Machine-learning estimates, not calculations

[estimated r2SCAN+rVV10] XeF2 (101) with a hexagonal NbN (10-12) overlayer (remark: this method failed a lab check: work of separation): work of interfacial separation = 4.6 J/m^2
[estimated r2SCAN+rVV10] CsCuO (110) with a BaMg2P2 (0001) overlayer: work of interfacial separation = 0.45 J/m^2
[estimated r2SCAN+rVV10] BaAl2O4 (0001) with a TbHg (111) overlayer (remark: this method failed a lab check: work of separation): work of interfacial separation = 2.58 J/m^2
[estimated r2SCAN+rVV10] Pm-3m TiRe(100) on Fm-3m Li3Sb(100) (remark: this method failed a lab check: work of separation): work of interfacial separation = 2.32 J/m^2
[estimated r2SCAN+rVV10] MnPd (110) with an AuSn (10-11) overlayer: work of interfacial separation = 2.41 J/m^2
[estimated r2SCAN+rVV10] TiAl(101) on TaN(10−10) (tungsten carbide structure) (remark: this method has passed no lab check, and failed one on pairs that react): work of separation (WoS) = 3.05 J/m^2
[estimated r2SCAN+rVV10] NbPd3 (112) with a TaSi2 (0001) overlayer: work of interfacial separation = 4.4 J/m^2
[estimated r2SCAN+rVV10] InGaN2 (010) [wurtzite (10-10)] with a CuS (0001) overlayer (remark: this method failed a lab check: work of separation): work of interfacial separation = 1.63 J/m^2
[estimated r2SCAN+rVV10] CdCl2 (0001) with a NdZn (111) overlayer (remark: this method failed a lab check: work of separation): work of interfacial separation = 0.99 J/m^2
[estimated r2SCAN+rVV10] P4/mmm MnPd(110) on I4/m Nb5Se4(110): work of interfacial separation = 1.8 J/m^2
[estimated r2SCAN+rVV10] Fm-3m Rh(111) on Pnma TcP3(100) (remark: this method failed a lab check: work of separation): work of interfacial separation = 3.68 J/m^2
[estimated r2SCAN+rVV10] CoSi2 (110) (fluorite type)–Rh (111) interface (remark: this method has passed no lab check, and failed one on pairs that react): work of separation (WoS) = 4.64 J/m^2
[estimated r2SCAN+rVV10] ZnWO4 (010) with a Na (100) overlayer (remark: this method failed a lab check: work of separation): work of interfacial separation = 0.7 J/m^2
[estimated r2SCAN+rVV10] Pnma PdSi(101) on Fdd2 Y3Ge5(010): work of interfacial separation = 1.96 J/m^2
[estimated r2SCAN+rVV10] AuZn (110) with a NbGa3 (001) overlayer: work of interfacial separation = 2.44 J/m^2
[estimated r2SCAN+rVV10] BaF2 (111) (fluorite type)–Sr (001) interface (remark: this method failed a lab check: a work of adhesion's change between two substrates): work of separation (WoS) = 0.5 J/m^2
[estimated r2SCAN+rVV10] C2/m Al2O3(100) on P4/nmm BaHfN2(001): work of interfacial separation = 0.69 J/m^2
[estimated r2SCAN+rVV10] SiGe (110) with a ScAlN2 (110) [wurtzite (10-10)] overlayer: work of interfacial separation = 1.67 J/m^2
[estimated r2SCAN+rVV10] ZnWO4 (110) with an AlGaAs2 (100) [zincblende (110)] overlayer: work of interfacial separation = 1.05 J/m^2
[estimated r2SCAN+rVV10] TiCoSb (110) with an AgGaSe2 (103) overlayer: work of interfacial separation = 1.69 J/m^2
[estimated r2SCAN+rVV10] Fd-3m LuIr2(110) on Pm-3m CoGa(110): work of interfacial separation = 3.69 J/m^2
[estimated r2SCAN+rVV10] SrNbO3 (010) with a Rh (100) overlayer: work of interfacial separation = 3.13 J/m^2
[estimated r2SCAN+rVV10] NdSF (001) with a Ba2TiO4 (001) overlayer: work of interfacial separation = 0.68 J/m^2
[estimated r2SCAN+rVV10] AgGaTe2 (101) with a TaB (010) overlayer (remark: this method failed a lab check: work of separation): work of interfacial separation = 2.73 J/m^2
[estimated r2SCAN+rVV10] Zr (10-11) with a Ru (0001) overlayer: work of interfacial separation = 5.05 J/m^2
[estimated r2SCAN+rVV10] cubic SrZrO3 (110) with a Zr5Te6 (10-11) overlayer (remark: this method failed a lab check: work of separation): work of interfacial separation = 0.99 J/m^2
[estimated r2SCAN+rVV10] CoO-ended PtCoO2 (01−11) (delafossite type)–RuAl (110) interface (remark: this method has passed no lab check, and failed one on pairs that react): work of separation (WoS) = 2.87 J/m^2
[estimated r2SCAN+rVV10] Fm-3m Ag(111) on Pm-3m HoHg(111): work of interfacial separation = 2 J/m^2
[estimated r2SCAN+rVV10] Cu (100) with a Cu3Sn (001) overlayer: work of interfacial separation = 2.52 J/m^2
[estimated r2SCAN+rVV10] TiB (210) (FeB type)–Na (110) interface (remark: this method has passed no lab check, and failed one on pairs that react): work of separation (WoS) = 1.25 J/m^2
[estimated r2SCAN+rVV10] Al(001) on In2O3(0001) (corundum structure) (remark: this method failed a lab check: a work of adhesion's change between two substrates): work of separation (WoS) = 2.4 J/m^2
[estimated r2SCAN+rVV10] Pnma NaMgF3(001) on Fm-3m Li3Sb(110): work of interfacial separation = 0.66 J/m^2